Estimates for ideal, clean interfaces

* TiRe(111)/CuAl2(101): ML-estimated r²SCAN+rVV10 work of separation 5.02 J m⁻²